{"formula": "orthorhombic TaFe₄N₇O₂₄", "sg": "P2₁2₁2, no. 18", "case": "(010) surface, from the bulk band edges", "xc": "ML-HSE06 hybrid DFT", "ionization potential [eV]": 7.94}
{"formula": "NbSeS3", "sg": "P21/c", "case": "(011) surface, from the bulk band edges", "xc": "ML-HSE06 hybrid DFT", "ionization potential [eV]": 5.34}
{"formula": "trigonal RaCa(CO₃)₂", "sg": "P321, no. 150", "case": "(0001) surface, from the bulk band edges", "xc": "ML-r2SCAN meta-GGA", "ionization potential [eV]": 5.07}
{"formula": "monoclinic GaTi₂VO₈", "sg": "Pc, no. 7", "case": "(112̄) surface, from the bulk band edges", "xc": "ML-HSE06 hybrid DFT", "ionization potential [eV]": 8.69}
{"formula": "Ag3VO4", "sg": "R3c", "case": "(11-20) surface, from the bulk band edges", "xc": "ML-r2SCAN meta-GGA", "ionization potential [eV]": 5.51}
{"formula": "orthorhombic K₂Rb₂ZnCdI₈", "sg": "Immm, no. 71", "case": "(114) surface, from the bulk band edges", "xc": "ML-r2SCAN+rVV10", "ionization potential [eV]": 5.92}
{"formula": "tetragonal CuB₂O₄", "sg": "I4̄2d, no. 122", "case": "(103) surface, from the bulk band edges", "xc": "ML-HSE06 hybrid DFT", "ionization potential [eV]": 8.64}
{"formula": "monoclinic LiCdInSe₃", "sg": "Cm, no. 8", "case": "(010) surface, from the bulk band edges", "xc": "ML-r2SCAN+rVV10", "ionization potential [eV]": 5.98}
{"formula": "rhombohedral TaRuF₆", "sg": "R3̄, no. 148", "case": "(101̄4) surface, from the bulk band edges", "xc": "ML-r2SCAN meta-GGA", "ionization potential [eV]": 5.81}
{"formula": "orthorhombic CdBeSe₂", "sg": "Pmn2₁, no. 31", "case": "(100) surface, from the bulk band edges", "xc": "ML-r2SCAN meta-GGA", "ionization potential [eV]": 5.77}
{"formula": "rhombohedral ZnScGaO₄", "sg": "R3m, no. 160", "case": "(0001) surface, from the bulk band edges", "xc": "ML-r2SCAN meta-GGA", "ionization potential [eV]": 6.03}
{"formula": "GaBAs2", "sg": "I-42d", "case": "(310) surface, from the bulk band edges", "xc": "ML-HSE06 hybrid DFT", "ionization potential [eV]": 5.11}
{"formula": "tetragonal SrSe₃", "sg": "P4̄2₁m, no. 113", "case": "(001) surface, from the bulk band edges", "xc": "ML-HSE06 hybrid DFT", "ionization potential [eV]": 6.55}
{"formula": "CaPdPt2O6", "sg": "Cmmm", "case": "(021) surface, from the bulk band edges", "xc": "ML-r2SCAN meta-GGA", "ionization potential [eV]": 5.30}
{"formula": "triclinic PuTl₂Cr₂CdF₁₄", "sg": "P1, no. 1", "case": "(102̄) surface, from the bulk band edges", "xc": "ML-r2SCAN+U", "ionization potential [eV]": 6.76}
{"formula": "Sb4Si3O12", "sg": "I-43d", "case": "(332) surface, from the bulk band edges", "xc": "ML-HSE06 hybrid DFT", "ionization potential [eV]": 7.12}
{"formula": "triclinic BaC₂O₄", "sg": "P1̄, no. 2", "case": "(012) surface, from the bulk band edges", "xc": "ML-HSE06 hybrid DFT", "ionization potential [eV]": 7.43}
{"formula": "monoclinic Mn₂Ta₂O₇", "sg": "C2/m, no. 12", "case": "(010) surface, from the bulk band edges", "xc": "ML-HSE06 hybrid DFT", "ionization potential [eV]": 6.57}
{"formula": "trigonal Rb₂SeO₃", "sg": "P321, no. 150", "case": "(0001) surface, from the bulk band edges", "xc": "ML-r2SCAN meta-GGA", "ionization potential [eV]": 4.22}
{"formula": "orthorhombic Ba₂In₂O₅", "case": "(010) surface, from the bulk band edges", "xc": "ML-r2SCAN meta-GGA", "ionization potential [eV]": 5.39}
{"formula": "cubic CaSc₂S₄", "sg": "Fd3̄m, no. 227", "case": "(211) surface, from the bulk band edges", "xc": "ML-r2SCAN meta-GGA", "ionization potential [eV]": 5.97}
{"formula": "Cs4TiO4", "sg": "P-421c", "case": "(100) surface, from the bulk band edges", "xc": "ML-r2SCAN+U", "ionization potential [eV]": 2.95}
{"formula": "monoclinic SrNdAlGeO₆", "sg": "C2/c, no. 15", "case": "(010) surface, from the bulk band edges", "xc": "ML-HSE06 hybrid DFT", "remark": "4f levels left out", "ionization potential [eV]": 7.55}
{"formula": "rhombohedral Sr₃(GaO₃)₂", "sg": "R3̄c, no. 167", "case": "(101̄4) surface, from the bulk band edges", "xc": "ML-r2SCAN meta-GGA", "ionization potential [eV]": 4.35}
{"formula": "MgAlAsO", "sg": "R3m", "case": "(11-20) surface, from the bulk band edges", "xc": "ML-HSE06 hybrid DFT", "ionization potential [eV]": 5.01}
{"formula": "orthorhombic Ba₃SiO", "sg": "Pnma, no. 62", "case": "(100) surface, from the bulk band edges", "xc": "ML-HSE06 hybrid DFT", "ionization potential [eV]": 1.76}
{"formula": "orthorhombic Y₃MnS₆", "sg": "Cmc2₁, no. 36", "case": "(021) surface, from the bulk band edges", "xc": "ML-r2SCAN meta-GGA", "ionization potential [eV]": 5.65}
{"formula": "Sr2SiO4", "sg": "Pnma", "case": "(101) surface, from the bulk band edges", "xc": "ML-r2SCAN meta-GGA", "ionization potential [eV]": 4.52}
{"formula": "CaS", "sg": "P212121", "case": "(010) surface, from the bulk band edges", "xc": "ML-HSE06 hybrid DFT", "ionization potential [eV]": 5.59}
{"formula": "tetragonal Ca₂TeS", "sg": "I4̄2d, no. 122", "case": "(001) surface, from the bulk band edges", "xc": "ML-r2SCAN+rVV10", "ionization potential [eV]": 5.65}
{"formula": "tetragonal ZnGa₂SiN₄", "sg": "I4̄2m, no. 121", "case": "(103) surface, from the bulk band edges", "xc": "ML-HSE06 hybrid DFT", "ionization potential [eV]": 6.76}
{"formula": "triclinic Na₇Ca₄V₂CrH₁₈", "sg": "P1̄, no. 2", "case": "(011̄) surface, from the bulk band edges", "xc": "ML-HSE06 hybrid DFT", "ionization potential [eV]": 3.27}